Estimates, from a fitted model

Columns: ML-estimated Debye temperature θ_D [kelvin]; ML-estimated enthalpy of formation from the elements [eV atom⁻¹]; ML-estimated bulk modulus [GPa]; ML-estimated heat conductivity [W/(m K)]
Pb0.62Sn0.38Te = 180, -0.34, 41.0, 1.82
Mn2Sb0.98Ge0.02 = 230, -0.10, 51, 4.64
Ho2Sm = 170, -0.05, 41.1, 7.8
Sr5P3 = 260, -1.1, 41.9, 1.74
Sr8Si21.85Al24.15 = 430, -0.27, 70, 5.5
B5H7O [P21/c] = 340, -0.31, 11.1, 4.03
CoSnV2 [I-4m2] = 390, -0.17, 161, 13.6
Cu3P5Pt9 [P-62m] = 200, -0.38, 187, 7.5
Zn9Mg2Er [P63/mmc] = 350, -0.24, 75, 30.1
Zn4Al2Hf = 340, -0.29, 96, 28.3
Cu6Sn6Y = 280, -0.20, 89, 25.8
Fe2RbSb2 [I4/mmm] = 190, -0.21, 34.8, 2.17
PtZnBa3O6 = 320, -2.2, 112, 1.26
Y0.7Nd0.3AlGe = 370, -0.72, 81, 16.2
Ba0.5Li0.5 [Im-3m] = 140, -0.03, 9.9, 15.4
CuTm2Se4 = 210, -1.6, 66, 1.36